Estimates, from a fitted model

Regarding Hg2ZnMg2S5, its ML-estimated energy gap is 2.2 electron-volts.
Regarding Zn0.23Sr0.77O, its ML-estimated energy gap is 3.8 electron-volts.